Surrogate-model predictions

ML-r2SCAN predicts that interstitial tungsten diffusion in ordered crystalline InGaZnO4 (space group P2/m, #10) (triply positive) has a migration barrier of 1.24 eV.